ML-r2SCAN shifted to the HSE06 gap+SOC predicts that Na2UOSe3 (space group Immm) has an ideal solar cell efficiency η (thickness L = 0.5 μm, direct absorption) of 25 %. ML-r2SCAN shifted to the HSE06 gap predicts that Eu2GeO3Cl2 (space group P2_1) has an ideal solar cell efficiency η (thickness L = 0.5 μm, direct absorption) of 7 %. ML-r2SCAN+rVV10 shifted to the HSE06 gap gives BaLuGeTe4AuSe (space group Cmcm) an ideal solar cell efficiency η (thickness L = 0.5 μm, direct absorption) of 19 %. ML-r2SCAN shifted to the HSE06 gap gives Ag3CeSc2S6 (space group C2/m) an ideal solar cell efficiency η (thickness L = 0.5 μm, direct absorption) of 8 %. ML-r2SCAN+U shifted to the HSE06 gap gives LuTaO4 (space group I4_1/a) an ideal solar cell efficiency η (thickness L = 0.5 μm, direct absorption) of 0 %. ML-r2SCAN+rVV10 shifted to the HSE06 gap gives RbZnAsSe3 (space group P2_1/m) an ideal solar cell efficiency η (thickness L = 0.5 μm, direct absorption) of 17 %. ML-r2SCAN shifted to the HSE06 gap predicts that Na4MnNb4CrSe12 (space group P1) has an ideal solar cell efficiency η (thickness L = 0.5 μm, direct absorption) of 25 %. ML-r2SCAN shifted to the HSE06 gap gives Ca2MgO3 (space group P2/m) an ideal solar cell efficiency η (thickness L = 0.5 μm, direct absorption) of 0 %. ML-r2SCAN+rVV10 shifted to the HSE06 gap predicts that SmMn5Ge5H5O9 (space group P2_1) has an ideal solar cell efficiency η (thickness L = 0.5 μm, direct absorption) of 10 %. ML-r2SCAN shifted to the HSE06 gap gives Na5Tb4Ge4O16F (space group I-4) an ideal solar cell efficiency η (thickness L = 0.5 μm, direct absorption) of 0 %. ML-r2SCAN shifted to the HSE06 gap gives Li4SnO4 (space group Cmcm) an ideal solar cell efficiency η (thickness L = 0.5 μm, direct absorption) of 0 %. ML-r2SCAN+U shifted to the HSE06 gap gives Y4V3SO12 (space group Fmm2) an ideal solar cell efficiency η (thickness L = 0.5 μm, direct absorption) of 15 %. ML-r2SCAN+rVV10 shifted to the HSE06 gap predicts that Sr5Po2SeO2 (space group Pc) has an ideal solar cell efficiency η (thickness L = 0.5 μm, direct absorption) of 10 %. ML-r2SCAN shifted to the HSE06 gap predicts that Cr3HIrCl3F16 (space group F222) has an ideal solar cell efficiency η (thickness L = 0.5 μm, direct absorption) of 19 %. ML-r2SCAN+U shifted to the HSE06 gap gives VSeO4 (space group Cmcm) an ideal solar cell efficiency η (thickness L = 0.5 μm, direct absorption) of 1 %. ML-r2SCAN shifted to the HSE06 gap predicts that BaLi3InSb4O14 (space group C2/c) has an ideal solar cell efficiency η (thickness L = 0.5 μm, direct absorption) of 0 %. ML-r2SCAN+rVV10 shifted to the HSE06 gap gives CsAcHgTe3 (space group Cmcm) an ideal solar cell efficiency η (thickness L = 0.5 μm, direct absorption) of 24 %. ML-r2SCAN shifted to the HSE06 gap predicts that Ag2PdF6 (space group C2/m) has an ideal solar cell efficiency η (thickness L = 0.5 μm, direct absorption) of 11 %. ML-r2SCAN+U shifted to the HSE06 gap gives Mg2Ni3O8 (space group Cmc2_1) an ideal solar cell efficiency η (thickness L = 0.5 μm, direct absorption) of 15 %. ML-r2SCAN+rVV10 shifted to the HSE06 gap gives Na8ZrSb4 (space group Fd-3m) an ideal solar cell efficiency η (thickness L = 0.5 μm, direct absorption) of 23 %. ML-r2SCAN+rVV10 shifted to the HSE06 gap predicts that TlPbPSe4 (space group Pnma) has an ideal solar cell efficiency η (thickness L = 0.5 μm, direct absorption) of 17 %. ML-r2SCAN+rVV10 shifted to the HSE06 gap predicts that CsBaMnBr4 (space group P21/m) has an ideal solar cell efficiency η (thickness L = 0.5 μm, direct absorption) of 0 %. ML-r2SCAN+rVV10 shifted to the HSE06 gap gives (N2H6)(HAsO3F)2 (space group C2/c) an ideal solar cell efficiency η (thickness L = 0.5 μm, direct absorption) of 0 %. ML-r2SCAN shifted to the HSE06 gap predicts that AuAsOPb (space group P21) has an ideal solar cell efficiency η (thickness L = 0.5 μm, direct absorption) of 18 %.